Estimates, from a fitted model

compound | ML-estimated formation enthalpy per atom [eV/atom]
Ag2Ni is 0.13
HfNF is -2.82
CuBiSi2 is 0.07
NaIF6 is -1.88
Ge3Ir is -0.11
Gd2Zn is -0.26
InClO is -1.70
Cr2Se3O12 is -1.20